Estimated by a model fitted to DFT

formula; functional; remark; work of separation [J/m²]
Al(001) deposited on molybdenum disilicide-structured MoSi2(110); estimated r²SCAN+rVV10; this method has passed no lab check, and failed one on pairs that react; 2.57
Fm-3m Ag(111)/Im-3m W(110); estimated r²SCAN+rVV10; -; 3.14
Pm-3m LaPd3(100)/I4/mcm V5Si3(100); estimated r²SCAN+rVV10; -; 4.17
Pm-3m Ni3Ge(111)/Fm-3m PbSe(111); estimated r²SCAN+rVV10; this method failed a lab check: work of separation; 1.05
Fm-3m LaH2(111)/Cmcm ZrTe5(010); estimated r²SCAN+rVV10; -; 1.52
Cu(001) deposited on cubic perovskite-structured KTaO3(110); estimated r²SCAN+rVV10; this method failed a lab check: a work of adhesion's change between two substrates; 0.93
P6_3/mmc Hf2S(0001)/P6_3/mmc Tm(10-10); estimated r²SCAN+rVV10; -; 3.38
P2_13 RhSi(110)/Pnma YCuS2(001); estimated r²SCAN+rVV10; this method failed a lab check: work of separation; 0.71
P63/mmc Cd(0001) on R-3m KNdTe2(10-11); estimated r²SCAN+rVV10; this method failed a lab check: work of separation; 0.35
Fddd RuAl2(001)/P-3m1 Ge2As2Te5(0001); estimated r²SCAN+rVV10; -; 1.26
Pnma TcP3(100)/Fm-3m KCl(100); estimated r²SCAN+rVV10; -; 0.25
P63/mmc Ti(0001) on Pm-3n V3Si(100); estimated r²SCAN+rVV10; -; 4.53